# Predictions of a model fitted to DFT for possibly hypothetical materials (not calculations)

Task: estimate the ML-r²SCAN+rVV10 with HSE06 band edges result for ZnF2(100) (P42/mnm)/Rh2S3(001) (Pbcn).
Answer: valence band lineup (ZnF2 measured from Rh2S3) -3.62 eV

Q: What does ML-r²SCAN give for Y2PtAu3Ga4 (P-4m2, No. 115)?
A: The heat of formation is -0.75 eV/atom.